Neural-network predictions for real and hypothetical materials.

compound & space group & method & ε$_{∞}$ \\
\hline
Ba$_{2}$YSb$_{3}$Te$_{8}$ & C2/m, #12 & ML-r2SCAN & 13.2 \\